Compound	Space group	Method	Total density of states (TDOS) at EF [per eV per atom]
tetragonal SiAu12Zn3	P4/mmm, no. 123	ML-DFT-r2SCAN	0.30
tetragonal Ag2InRu9	P4/mmm, no. 123	ML-DFT-r2SCAN	0.9
Hg2ZrC2OF	R3m	ML-DFT-r2SCAN	0.17
tetragonal TlPd5In2As2	I4/mmm, no. 139	ML-DFT-r2SCAN	0.37